Rough figures, taken from calculations and perturbed at random

Calculations on a nearest-neighbor pair of a H atom at an interstitial site and a Zr_Al substitution in w-AlN with approximate HSE06 yield a complex binding energy with E_F at mid-gap of 0.47 eV.

With approximate HSE06, we obtain for Al occupying one Ga site with the N monovacancy as its nearest neighbour in wurtzite GaN a binding energy (positive if they attract) (Al_Ga(0) + v_N(0) → Al_Ga–v_N(0)) of -0.84 eV.

With approximate HSE06, we obtain for Mg at a site normally held by Al immediately neighbouring an empty Al lattice site in α-Al2O3 (remark: Mg_Al–v_Al(-4) may not be converged; Mg_Al–v_Al can rearrange into a lower defect; v_Al can rearrange into a lower defect) a defect-pair binding energy for Mg_Al(-1) + v_Al(-3) → Mg_Al–v_Al(-4) of -0.68 eV.

Calculations on one As atom in place of a host Si atom and As at a site normally held by Si on neighbouring sites in α-quartz SiO2 (P3221) with approximate HSE06 (remark: the host may rearrange around As_Si–As_Si(0)) yield a binding energy of the 0 complex of 1.9 eV.

With approximate HSE06, we obtain for a nearest-neighbor pair of Ga in place of one Si atom and B at a Si site in diamond cubic Si (Fd-3m) a E_B (neutral) of -0.2 eV.

Calculations on Fe on Ga's site next to Sn on Ga's site in β-Ga2O3 with approximate HSE06 yield a E_B (neutral) of 0.65 eV.

Calculations on Al on the Ge site paired with Si substituting for Ge in diamond-cubic Ge (Fd-3m) with approximate HSE06 yield a binding energy evaluated at the conduction band's bottom of -0.04 eV.

With approximate HSE06, we obtain for the Al_Hf-La_Hf complex in polar orthorhombic HfO2 a binding energy of the pair in charge state -2 of 0.63 eV.